Surrogate-model predictions

ML-HSE06 predicts that one N atom in place of a host S atom immediately neighbouring the Be_i defect in 2H-MoS2 (P63/mmc) has a binding energy associated with N_S(-1) + Be_i(+2) → N_S–Be_i(+1) of 2.33 eV.

ML-estimated HSE06 predicts that a Se vacancy beside an Al_W substitution in 2H-WSe2 (P63/mmc) has a pair binding energy for a Fermi level at the conduction band's bottom of 0.05 eV.

surrogate HSE06 predicts that Te substituting for Si beside Pd in place of one Si atom in silicon has a binding energy (positive if they attract) (Fermi level at mid-gap) of 1.17 eV.

ML-estimated HSE06 predicts that the first-neighbour pair formed by Na at an interstitial site and a single C atom replacing N in wurtzite AlN has a binding energy of the pair in charge state +2 of -0.24 eV.

ML-predicted HSE06 predicts that a pair made of a substitutional N impurity at the O site and interstitial vanadium in rutile germanium(IV) oxide (P4$_2$/mnm, No. 136) has an association energy (neutral pair from neutral constituents, isolated defects minus complex) of 2.48 eV.

estimated HSE06 gives a complex of a B atom occupying a C site and an In_Si substitution in 4H-SiC a binding energy of the 0 complex of 1.39 eV.

estimated HSE06 predicts that Si substituting for Hf directly beside one Be atom in place of a host Hf atom in polar orthorhombic HfO2 has a Fermi-level-dependent binding energy at the conduction band's bottom of 0.1 eV.

ML-estimated HSE06 gives Li on the Sc site next to Ta on the Sc site in cubic Sc2O3 a binding energy associated with Li_Sc(-2) + Ta_Sc(0) → Li_Sc–Ta_Sc(-2) of 0.22 eV.